Estimates, from a fitted model

# ML-estimated thermal conductivity [W/(m K)]; ML-estimated polycrystalline Young's modulus [GPa]; ML-estimated volume per atom [Å^3]; ML-estimated θ_D [K]
NbCoSb 10 181 17.30 342
cubic Hf3Cu3Te4 (I-43d, cubic) 7.2 101 21.2 227
Sm0.2Tm1.8O3 4.9 182 14.45 393
tetragonal AgInF4 (I41/a, tetragonal) 1.4 50 13.90 245
Hf1.41Mo0.59P 14 269 16.62 363
Rb2ZnIrCl8 0.75 18.1 27.2 151
Na5TiP3 2.2 43.9 22.8 334
Pt5CdAs 23 169 16.03 232
SmPSe3 1.1 54 24.8 211
TbRbO2 3.2 129 17.32 350
NaTaBr6 0.65 14.4 31.1 114
Tb2Dy2Lu2Si6O21 3.6 173 12.81 478
monoclinic Y2Si2S7 (C2/m, monoclinic) 2.1 63 23.1 311
Cd0.97Mg0.03Te 3.2 36.9 33.3 158
YAgSeO 1.7 94 18.02 269
CaBe2Sb2 7.3 77 21.7 320